Task: estimate the ML-r²SCAN+rVV10 with HSE06 band edges result for Be (0001) on Ba3P2O8 (0001) (remark: this method failed a lab check).
Answer: n-SBH 5.6 eV

Q: What does ML-r²SCAN+rVV10 with HSE06 band edges give for Co2Al9 (101) on BaAgSb (0001) (remark: this method failed a lab check)?
A: The n-SBH is 0.6 eV.